# Predictions of a model fitted to DFT for real and hypothetical materials (not first-principles results)

## Au1 Fe4 Mn1 in F-43m
ML-r2SCAN results
predicted band gap: 0.00 eV

## C1 N2 Zn5 in P222_1
ML-r2SCAN results
predicted band gap: 0.00 eV